Learned estimates of DFT results for real and hypothetical materials.

| crystal | space group | theory | work function φ [eV] |
|---|---|---|---|
| Fe3V2Mg (10-13) | P-3m1 | ML-DFT (r2SCAN) | 4.01 |